Approximate values: calculated results with some random noise added.

The entry for a Ba substitutional on Hf paired with a Lu substitutional on Hf in monoclinic HfO₂ records the approximate HSE06 hybrid DFT metastable (3−/2−) charge transition level below the CBM as 3.56 eV.
Note that the approximate HSE06 hybrid DFT metastable (1−/0) charge transition level below the CBM for Ba on Hf's site next to Mg on Hf's site in monoclinic HfO2 (P21/c) (remark: the host may rearrange around Ba_Hf–Mg_Hf(0)) is about 4.2 eV.
For a N substitutional on O paired with a Nb substitutional on Sn in tetragonal rutile SnO₂, the approximate HSE06 hybrid DFT metastable (1+/2+) charge transition level below the CBM is about 2.2 eV.
Our approximate HSE06 hybrid DFT estimate of the metastable (1−/0) charge transition level below the CBM for Ca on Ga's site next to Li on Ga's site in wurtzite GaN (P63mc) (remark: the host may rearrange around Ca_Ga–Li_Ga(0)) is 1.84 eV.
The short answer is that the approximate HSE06 hybrid DFT metastable (1−/0) charge transition level below the CBM for F on O's site next to Si on La's site in hexagonal La2O3 (P-3m1) is about 0.30 eV.
Here the metastable (1−/0) charge transition level below the CBM for a F substitutional on O paired with the N interstitial in monoclinic HfO₂ (remark: F_O–N_i can rearrange into a lower defect) is given by approximate HSE06 hybrid DFT as about 1.3 eV.
The value we adopt for the approximate HSE06 hybrid DFT metastable (2−/1−) charge transition level below the CBM of a B substitutional on Si paired with a F substitutional on O in hafnon (HfSiO₄) is 1.32 eV.
As for an Al substitutional on Zr paired with the H interstitial in baddeleyite (ZrO₂), the metastable (2−/1−) charge transition level below the CBM with approximate HSE06 hybrid DFT comes out at about 1.19 eV.
The approximate HSE06 hybrid DFT functional places the metastable (3−/2−) charge transition level below the CBM for a Hf substitutional on Al paired with a Si substitutional on Al in sapphire (Al₂O₃) at 0.02 eV.
Note on a F substitutional on O paired with an O-on-N antisite in sinoite (Si₂N₂O): metastable (1−/0) charge transition level below the CBM with approximate HSE06 hybrid DFT is 0.63 eV.
[approximate HSE06 hybrid DFT] The metastable (1−/0) charge transition level below the CBM for a Ga substitutional on Al paired with a Si substitutional on Al in theta-Al₂O₃ is about 1.43 eV.
Our approximate HSE06 hybrid DFT estimate of the metastable (0/1+) charge transition level below the CBM for a F substitutional on O paired with a Mg substitutional on Hf in monoclinic HfO₂ (remark: the host may rearrange around F_O–Mg_Hf(+1)) is about 4.07 eV.
In the case of Mg on Zr's site in monoclinic ZrO2 (P21/c), the metastable (1−/0) charge transition level below the CBM from approximate HSE06 hybrid DFT is 3.34 eV.
